ML-r2SCAN gives Ca12Cu6Zn (space group Im-3) a K of 27 GPa.
ML-r2SCAN+U shifted to the HSE06 gap predicts that Fr3MoF8 (space group I-42m) has a birefringence at a wavelength of 589 nm of 0.0135.